At the ML-r2SCAN level, Sc7Ge in C2/m shows an E_form of -0.21 eV per atom.